Estimates for ideal, clean interfaces

ML-r2SCAN+rVV10 run on rutile-structured SnO2(110)/Pb(111) interface (remark: this method failed a lab check: a work of adhesion's change between two substrates) finished: work of separation = 0.97 J/m²
ML-r2SCAN+rVV10 run on hexagonal NbN(10-10)/Ti2O(10-10) interface finished: work of separation = 4.55 J/m²
ML-r2SCAN+rVV10 run on Sr(001) on MoSi-ended Mo3Si(001) (A15 structure) (remark: this method has passed no lab check, and failed one on pairs that react) finished: work of separation = 1.92 J/m²
ML-r2SCAN+rVV10 run on ZrTe3(10-1)/Zr5Ge3(10-10) interface finished: work of separation = 2.48 J/m²
ML-r2SCAN+rVV10 run on Pd3B(010)/MoN(11-20) interface finished: work of separation = 3.53 J/m²
ML-r2SCAN+rVV10 run on InI(010)/hexagonal GaN(11-20) interface finished: work of separation = 0.63 J/m²
ML-r2SCAN+rVV10 run on VTc(110)/Cu3PSe4(010) interface (remark: this method failed a lab check: work of separation) finished: work of separation = 2.89 J/m²
ML-r2SCAN+rVV10 run on NbP(103)/KLaO2(0001) interface (remark: this method failed a lab check: work of separation) finished: work of separation = 0.46 J/m²
ML-r2SCAN+rVV10 run on YGe(001)/MgB2(10-11) interface finished: work of separation = 1.73 J/m²
ML-r2SCAN+rVV10 run on Fd-3m LaMg2(110) on Cmcm BaPd(010) finished: work of separation = 1.1 J/m²
ML-r2SCAN+rVV10 run on MgPd(100)/RbBr(110) interface (remark: this method failed a lab check: work of separation) finished: work of separation = 0.57 J/m²
ML-r2SCAN+rVV10 run on TaTe4(100)/Ti9Se2(010) interface finished: work of separation = 1.79 J/m²